Estimates for ideal, clean interfaces

orthorhombic SrRuO$_{3}$(100)/cubic KBr(110) stack | ML-r2SCAN+rVV10 (remark: this method failed a lab check: work of separation) | work of separation 0.53 J/m²
cubic ZrMo$_{2}$(100)/fcc Pb(100) stack | ML-r2SCAN+rVV10 | work of separation 2.62 J/m²
cubic LuRh$_{2}$(100)/spinel ZnCr$_{2}$O$_{4}$(100) stack | ML-r2SCAN+rVV10 (remark: this method failed a lab check: work of separation) | work of separation 3.32 J/m²
monoclinic Nb$_{6}$C$_{5}$(110)/tetragonal Zr$_{2}$Si(211) stack | ML-r2SCAN+rVV10 | work of separation 4.17 J/m²
Cmcm VB(111) on I4/mcm CoSn2(100) | ML-r2SCAN+rVV10 | work of separation 1.97 J/m²
rock-salt LiI(111)/hexagonal BN(0001) stack | ML-r2SCAN+rVV10 | work of separation 0.23 J/m²
Pm-3m RuAl(110) on Pnma BaH2(001) | ML-r2SCAN+rVV10 (remark: this method failed a lab check: work of separation) | work of separation 1.37 J/m²
tetragonal CuAl$_{2}$(211)/orthorhombic BaAg$_{2}$(011) stack | ML-r2SCAN+rVV10 | work of separation 1.6 J/m²
cubic YMg(110)/trigonal HfSe$_{2}$(0001) stack | ML-r2SCAN+rVV10 (remark: this method failed a lab check: work of separation) | work of separation 1.42 J/m²
O-terminated PtCoO$_{2}$(0001)–Ce(001) interface | ML-r2SCAN+rVV10 (remark: this method has passed no lab check, and failed one on pairs that react) | work of separation 5.24 J/m²
Imma Zn2SnO4(010) [spinel (110)] on C2/m Al2O3(100) | ML-r2SCAN+rVV10 | work of separation 1.4 J/m²
hexagonal WC(10$\bar{1}$0)/rhombohedral Ca$_{2}$AsI(0001) stack | ML-r2SCAN+rVV10 (remark: this method failed a lab check: work of separation) | work of separation 0.37 J/m²
rock-salt NaI(110)/orthorhombic YBO$_{3}$(100) stack | ML-r2SCAN+rVV10 | work of separation 1.08 J/m²
cubic LiBr(100)/cubic Cs$_{2}$TeBr$_{6}$(111) stack | ML-r2SCAN+rVV10 | work of separation 0.2 J/m²
hexagonal Mg(0001)/fcc Ac(110) stack | ML-r2SCAN+rVV10 | work of separation 1.27 J/m²
orthorhombic GeS(100)/tetragonal HgI$_{2}$(001) stack | ML-r2SCAN+rVV10 | work of separation 0.27 J/m²